Estimates, from a fitted model

Co2O3 is described by an ML-estimated elastic stiffness constant C11 of 403 GPa.
Fe0.5Mg0.5 (Fm-3m, no. 225) is described by an ML-estimated elastic stiffness constant C11 of 156 GPa.